Machine-learning estimates, not calculations

compound & theory & work of separation [J m⁻²] \\
\hline
Li(110)/NiB(010) & ML-predicted r2SCAN+rVV10 & 2.4 \\
Ta5B6(010)/Co2Si(101) & ML-predicted r2SCAN+rVV10 & 6.1 \\